Surrogate-model predictions

cubic Pd$_{3}$Sn (111) on orthorhombic LaRhO$_{3}$ (110); ML-estimated r2SCAN+rVV10 (remark: this method failed a lab check: work of separation); work of interfacial separation: 1.86 J m-2
cubic Al (110) on tetragonal V$_{3}$B$_{2}$ (201); ML-estimated r2SCAN+rVV10; work of interfacial separation: 3.35 J m-2
cubic BaMoO$_{3}$ (111) on tetragonal TaO$_{2}$ (100); ML-estimated r2SCAN+rVV10; work of interfacial separation: 2.31 J m-2
orthorhombic ZrGe$_{2}$ (010) on cubic Ge (100); ML-estimated r2SCAN+rVV10 (remark: this method failed a lab check: work of separation); work of interfacial separation: 1.87 J m-2
Fm-3m ZrC(100) on Aea2 Si2CN4(100); ML-estimated r2SCAN+rVV10 (remark: this method failed a lab check: work of separation); work of interfacial separation: 2.09 J m-2
hexagonal Nd (0001) on cubic LiTl (110); ML-estimated r2SCAN+rVV10; work of interfacial separation: 1.55 J m-2
cubic NbN (100) on tetragonal BaHBr (001); ML-estimated r2SCAN+rVV10 (remark: this method failed a lab check: work of separation); work of interfacial separation: 0.57 J m-2
hexagonal C (0001) on hexagonal ThNi$_{2}$ (10-10); ML-estimated r2SCAN+rVV10; work of interfacial separation: 1.08 J m-2
cubic Ge (110) on rhombohedral Ba$_{3}$V$_{2}$O$_{8}$ (0001); ML-estimated r2SCAN+rVV10; work of interfacial separation: 0.29 J m-2
TaN (10-10) [P-6m2] on cubic SmRh (110); ML-estimated r2SCAN+rVV10; work of interfacial separation: 2.54 J m-2
Pm-3m ZrIr3(100) on F-43m AlP(100); ML-estimated r2SCAN+rVV10 (remark: this method failed a lab check: work of separation); work of interfacial separation: 4.45 J m-2
cubic Cu (110) on cubic Nb$_{3}$Sn (100); ML-estimated r2SCAN+rVV10; work of interfacial separation: 3.54 J m-2
hexagonal Hf$_{5}$Ge$_{3}$ (0001) on rhombohedral Ba$_{2}$PCl (01-12); ML-estimated r2SCAN+rVV10 (remark: this method failed a lab check: work of separation); work of interfacial separation: 1.21 J m-2
P42/nmc HgI2(001) on Fm-3m GeTe(100); ML-estimated r2SCAN+rVV10; work of interfacial separation: 0.31 J m-2
cubic NaCl (100) on monoclinic MgMoO$_{4}$ (110); ML-estimated r2SCAN+rVV10; work of interfacial separation: 0.24 J m-2
tetragonal Cu$_{2}$ZnSnSe$_{4}$ (100) on tetragonal MgGeAs$_{2}$ (100); ML-estimated r2SCAN+rVV10; work of interfacial separation: 1.44 J m-2
Ce (111) on top of wurtzite-type BeO (10−10); ML-estimated r2SCAN+rVV10 (remark: this method failed a lab check: a work of adhesion's change between two substrates); work of separation (WoS): 1.01 J m-2
hexagonal MoP (0001) on cubic TbHg (100); ML-estimated r2SCAN+rVV10; work of interfacial separation: 3.83 J m-2
hexagonal Ti$_{2}$InN (0001) on orthorhombic ZrGe (001); ML-estimated r2SCAN+rVV10; work of interfacial separation: 3.72 J m-2
Pmmn CuTe(001) on P63/mmc Cd(10-11); ML-estimated r2SCAN+rVV10; work of interfacial separation: 0.56 J m-2
tetragonal Mo$_{5}$Si$_{3}$ (101) on hexagonal Pd$_{2}$Si (11-21); ML-estimated r2SCAN+rVV10; work of interfacial separation: 3.78 J m-2
Im-3m W(100) on Fm-3m Co2FeAl(100); ML-estimated r2SCAN+rVV10; work of interfacial separation: 5.01 J m-2
orthorhombic NiB (111) on orthorhombic GeSe (100); ML-estimated r2SCAN+rVV10 (remark: this method failed a lab check: work of separation); work of interfacial separation: 0.65 J m-2
Au (111) on top of Sc-terminated aluminium diboride-type ScB$_{2}$ (0001); ML-estimated r2SCAN+rVV10 (remark: this method has passed no lab check, and failed one on pairs that react); work of separation (WoS): 3.41 J m-2